Estimates, from a fitted model

As a reference point, RuSe0.04S1.92 has an ML-estimated transverse sound velocity of 4.5 km/s.
As a reference point, Sr2MnGe2S5.94Mo0.06O has an ML-estimated energy gap of 2.87 eV.
As a reference point, ZrN0.47C0.47 has an ML-estimated bulk modulus K of 210 gigapascals.
As a reference point, rhodium monosulfide (RhS) has an ML-estimated linear thermal expansion coefficient of 2.0 ×10⁻⁶ K⁻¹.
As a reference point, NaAg3Se2 has an ML-estimated coefficient of thermal conductivity of 0.360 W/mK.
As a reference point, YV0.92Cr0.08O3 (Pnma) has an ML-estimated energy gap of 1.53 eV.
As a reference point, TiCdSb2Pb2 has an ML-estimated Debye temperature of 163 kelvin.
As a reference point, Ga2GeSe has an ML-estimated longitudinal sound speed of 4.2 km·s⁻¹.
As a reference point, Rb2EuTeS has an ML-estimated enthalpy of formation from the elements of -1.43 eV per atom.
As a reference point, S7Cl16 has an ML-estimated enthalpy of formation from the elements of -0.26 eV per atom.
As a reference point, ScN0.85O0.15 has an ML-estimated energy gap of 1.46 eV.
As a reference point, InSb0.69As0.31 has an ML-estimated coefficient of thermal conductivity of 6.6 W/mK.